Estimated by a model fitted to DFT

crystal & functional & remark & work of separation [J/m²] \\
\hline
PdHg(110) [P4/mmm] on an aluminum(100) [Fm$\bar{3}$m] substrate & ML-predicted r2SCAN+rVV10 & - & 2.35 \\
P4/mcc NbTe4(100) on Pm-3m Ti3AlC(100) & ML-predicted r2SCAN+rVV10 & - & 1.97 \\
cobalt(100) [Fm$\bar{3}$m] on a gold(111) [Fm$\bar{3}$m] substrate & ML-predicted r2SCAN+rVV10 & - & 3.29 \\
niobium arsenide (001) [I4$_1$md] on a LaPd$_3$(110) [Pm$\bar{3}$m] substrate & ML-predicted r2SCAN+rVV10 & - & 3.47 \\
Gd$_3$BiO$_3$(001) [C2/m] on a dicesium trisulfide (110) [Cmc2$_1$] substrate & ML-predicted r2SCAN+rVV10 & - & 0.72 \\
barium tungstate (001) (scheelite type) covered by ruthenium(0001) & ML-predicted r2SCAN+rVV10 & this method failed a lab check: a work of adhesion's change between two substrates & 0.92 \\
lanthanum gallate (100) (orthorhombic perovskite type) covered by Cu$_3$Au(111) & ML-predicted r2SCAN+rVV10 & this method failed a lab check: a work of adhesion's change between two substrates & 1.13 \\
Zr(0001) on Si-ended CoSi(111) (FeSi structure) & ML-predicted r2SCAN+rVV10 & this method has passed no lab check, and failed one on pairs that react & 4.66 \\
cobalt monosilicide (100) [P2$_1$3] on a Ti$_2$GaC(0001) [P6$_3$/mmc] substrate & ML-predicted r2SCAN+rVV10 & - & 4.57 \\
YCu$_5$(10$\bar{1}$0) [P6/mmm] on a zirconium monotelluride (10$\bar{1}$0) [P$\bar{6}$m2] substrate & ML-predicted r2SCAN+rVV10 & - & 1.61 \\
titanium nitride (100) [Fm$\bar{3}$m] on a barium calcium tungstate (110) [I4/m] substrate & ML-predicted r2SCAN+rVV10 & this method failed a lab check: work of separation & 2.23 \\
Fe(110) on CaO(110) (rock salt structure) & ML-predicted r2SCAN+rVV10 & this method failed a lab check: a work of adhesion's change between two substrates & 1.78 \\